Neither calculated nor measured, every value below is a machine-learned model's estimate of what the named method would find. Some random noise has been added.

For the trap binding energy (last interstitial only, all species neutral, positive if trapped) for an interstitial chromium atom trapped by a vacancy with four Al on neighbouring lattice sites in α-germanium, the estimated DFT-HSE06 value is 2.82 eV.
The predicted total cluster binding energy for a single Ge2S2V defect in Si-I (remark: all defects neutral), using estimated DFT-HSE06, is 6.7 eV.
In the estimated DFT-HSE06 description of Al on Si's site next to Sr on Ge's site in zinc-blende SiGe (F-43m, an ordered alloy), the E_bind for neutral pair from neutral constituents (> 0 is attractive) is about 0.96 eV.
Here the trapping energy (energy released when the neutral cluster binds one more neutral interstitial) for diamond cubic Si (Fd-3m) containing an interstitial platinum atom attached to the SeV cluster is given by estimated DFT-HSE06 as 4.2 eV.
Density functional theory with estimated DFT-HSE06 puts the total complex binding energy (summed formation energies of the neutral constituents minus that of the neutral cluster) for the vacancy-centred As3MgV cluster in α-Ge at 6.4 eV.
Result for one carbon atom in an interstitial position trapped by a complex of one vacancy and four Sb on adjoining lattice sites in diamond-cubic germanium (Fd-3m) (remark: all defects neutral), estimated DFT-HSE06 level, binding energy of the added interstitial: 0.86 eV.
Within the estimated DFT-HSE06 approximation, the total binding energy (energy released on assembling the neutral cluster from isolated neutral defects) for the SeP3V cluster in Ge takes the value 6.7 eV.
For C on Ge's site next to interstitial Li in diamond-cubic Ge (Fd-3m), estimated DFT-HSE06 gives the pairing energy (neutral defects, energy cost of separating the pair) as about 0.4 eV.
Turning to sodium at an interstitial site attached to a dopant-vacancy complex of composition SbV in Si, the estimated DFT-HSE06 interstitial trapping energy (energy before capture minus energy after, neutral charge states throughout) amounts to 2.2 eV.
At the estimated DFT-HSE06 level, the binding energy (positive if they attract) (between neutral defects) for the (Ba_Si + W_i) complex in Si-I is about 2.3 eV.
What does estimated DFT-HSE06 give for the sequential binding energy (energy with which the preformed neutral cluster holds one further neutral interstitial) of the C4V complex in Ge (germanium) after capturing interstitial sodium? 4.0 eV.
For the association energy (positive = bound) for neutral defects of a Cu interstitial neighboring a Mn interstitial (Cu_i–Mn_i) in zinc blende Si0.5Ge0.5 (modeled as an ordered alloy), estimated DFT-HSE06 yields 0.7 eV.
The Eb for neutral defects (positive means attraction) for Co on Ge's site next to interstitial B in diamond-cubic Ge (Fd-3m), according to estimated DFT-HSE06, is 2.8 eV.
The value we adopt for the estimated DFT-HSE06 total neutral-cluster binding energy of the vacancy-centred P2GaV cluster in diamond-cubic Ge (Fd-3m, No. 227) is 3.34 eV.
